Estimates, from a fitted model

# ML-estimated incompressibility [GPa]; ML-estimated formation energy [eV/atom]; ML-estimated highest phonon frequency [cm^-1]; ML-estimated Debye temperature [kelvin]; ML-estimated melting temperature T_m [kelvin]
Fd-3m Mg0.54Fe1.46SiO4 is 189, -2.48, 896, 654, 1700
Sb2O2Se is 53, -1.03, 481, 251, 930
Bi2H is 37.4, 0.12, 705, 119, 480
Sr0.86La0.14FeAs2 is 64, -0.75, 262, 273, 1500
Cd2FeH6 is 59, 0.04, 1967, 341, 740
Co(CN)2 is 45.8, 0.31, 2337, 330, 710
NaZnCl3 is 18.0, -1.70, 319, 205, 560
Fd-3m Tl1.72Cd0.28Mn2O7 is 201, -1.49, 709, 379, 1400
CrGe2 is 118, -0.04, 268, 467, 1200
Al2Ir2O7 is 259, -2.00, 792, 538, 1700
Pmmn CoClO is 36.8, -1.01, 715, 281, 970
Zr1.8Hf0.2CS is 182, -1.55, 553, 553, 2800
Al0.7Pt3.3 is 259, -0.46, 267, 257, 1700
NbFeMo is 235, -0.08, 317, 401, 1900
BaMnSi3O9 is 100, -2.96, 1117, 491, 1600
Ce3Co3Os2O13 is 149, -2.24, 711, 371, 1700
Sn2Ge2TeSe5 is 26.6, -0.35, 287, 172, 840
Cu2Ru2O7 is 173, -0.93, 683, 446, 1300
Sn0.2Hf0.8O2 is 203, -3.48, 777, 466, 2400
Zn0.78Fe0.22Se is 59, -0.75, 244, 259, 1500
HfZrSnH12C4 is 23.2, -0.24, 2804, 309, 670
Ce2Mn17O3 is 106, -0.66, 411, 368, 1600
LaMn3Fe4O12 is 190, -2.11, 691, 552, 1700
La1.84Ga0.16O3 is 121, -3.63, 607, 374, 2300